Estimates for ideal, clean interfaces

Crystal; Functional; Remark; Work of separation (WoS) [J/m2]
P-6m2 ZrTe(10-11) on C2/c CaAl4O7(100); surrogate r²SCAN+rVV10; this method failed a lab check: work of separation; 1.12
Ba₃Nb₂O₈(0001) on a CaF₂(111) substrate; surrogate r²SCAN+rVV10; -; 0.31
Ni₃Sn₄(100) on a TaN(10-11) [P-62m] substrate; surrogate r²SCAN+rVV10; -; 2.7
Ba₂PCl(0001) on a KNdTe₂(0001) substrate; surrogate r²SCAN+rVV10; -; 0.3